tetragonal Ag2BInSe4 in I-4, tetragonal, (102) slab; an ML model of the study of adsorption in HSE06+D4 (starting from r2SCAN's structures); ΔE_ads of H (HSE06-D4): 0.1 eV
orthorhombic Ni5Pd3 in Cmmm, orthorhombic, (221) slab; ML-RPBE; OH adsorption energy (RPBE): 0.0 eV
monoclinic Ag3Al4Hg in C2/m, monoclinic, (001) slab; ML-BEEF-vdW, on RPBE's structures; ΔE_ads of H* (DFT, BEEF-vdW): 0.3 eV
BaNd2ZnO5 in Pnma, (001) surface; an ML model of the study of adsorption in HSE06+D4 (starting from r2SCAN+rVV10's structures); ΔE_ads of S (HSE06-D4): -0.3 eV
hexagonal BSn3Ta5 in P63/mcm, hexagonal, (10-10) slab; ML-RPBE; ΔE_N (RPBE): -1.7 eV
tetragonal GeNiPt6 in I4/mmm, tetragonal, (213) slab; ML-DFT (r2SCAN); r2SCAN-calculated oxygen adsorption energy ΔE_O: 0.9 eV
hexagonal CaN4Zr3 in P63/mmc, hexagonal, (0001) slab; ML-RPBE; ΔE_O (RPBE): -1.4 eV
orthorhombic scandium(III) sulfide in Fddd, orthorhombic, (010) slab; an ML model of the study of adsorption in HSE06+D4 (starting from r2SCAN+rVV10's structures); ΔE_ads of O (HSE06-D4): 1.4 eV
tetragonal Co2PdV2 in P4/mbm, tetragonal, (112) slab; ML-RPBE; CO adsorption energy (RPBE): -1.8 eV
cubic Cd4SSe3 in P-43m, cubic, (210) slab; an ML model of the study of adsorption in HSE06 (starting from r2SCAN+rVV10's structures); HSE06 adsorption energy of CO: -0.2 eV
orthorhombic GeMoSi in Cmcm, orthorhombic, (110) slab; ML-DFT (r2SCAN); r2SCAN-calculated hydrogen adsorption energy ΔE_H: -0.3 eV
rhombohedral Ba4IrO6 in R-3c, rhombohedral, (11-20) slab; an ML model of the study of adsorption in HSE06+D4 (starting from r2SCAN's structures); ΔE_ads of H (HSE06-D4): -1.0 eV
monoclinic As2SbTe3 in Pc, monoclinic, (010) slab; ML-DFT (r2SCAN); ΔE_ads(H2O) at the r²SCAN level: -0.3 eV
La9S5O5 in P4/n, (001) surface; ML-RPBE; ΔE_N (RPBE): -0.5 eV
Fr2NiF4 in P21/c, (100) surface; an ML model of the study of adsorption in HSE06+D4 (starting from r2SCAN's structures); energy of adsorption of H2O from the D4-corrected HSE06 hybrid functional: -0.7 eV
orthorhombic CuInSr2 in Amm2, orthorhombic, (120) slab; ML-DFT (r2SCAN); r2SCAN-calculated hydrogen adsorption energy ΔE_H: -0.7 eV
trigonal Fe5Rh7 in P3m1, trigonal, (0001) slab; ML-RPBE; ΔE_C (RPBE): 2.1 eV
monoclinic Co2Nb in P2/m, monoclinic, (001) slab; ML-RPBE; ΔE_H (RPBE): -0.6 eV
CoNi2Zn3 in Cmmm, (130) surface; ML-DFT (r2SCAN); r2SCAN-calculated hydrogen adsorption energy ΔE_H: -0.7 eV
orthorhombic CoNaNi2S4 in Cmmm, orthorhombic, (001) slab; ML-RPBE; ΔE_H (RPBE): 0.2 eV
cubic C4HfTi3 in Pm-3m, cubic, (110) slab; ML-RPBE; ΔE_H (RPBE): -0.7 eV
LuNbO4 in P2/c, (010) surface; ML-RPBE; ΔE_H (RPBE): 1.2 eV
tetragonal Ge2LaLi2 in I4/mmm, tetragonal, (103) slab; ML-RPBE; ΔE_H (RPBE): -0.2 eV
V2Ni15Au3Se20 in P21/m, (001) surface; an ML model of the study of adsorption in HSE06+D4 (starting from r2SCAN+rVV10's structures); ΔE_ads of O (HSE06-D4): 2.2 eV